Surrogate-model predictions

crystal; functional; remark; work of separation [J m⁻²]
Pm-3n V3Si(110) on Fm-3m K2Te(110); ML-estimated r²SCAN+rVV10; this method failed a lab check: work of separation; 0.95
tetragonal Sr₂Nb₅O₉(001) deposited on hexagonal HfB₂(0001); ML-estimated r²SCAN+rVV10; -; 2.34
I4/mcm Ni2B(110) on P4/mbm YB4(100); ML-estimated r²SCAN+rVV10; -; 3.64
CuAu(101)/W-terminated tungsten carbide-type WC(0001) interface; ML-estimated r²SCAN+rVV10; this method has passed no lab check, and failed one on pairs that react; 3.92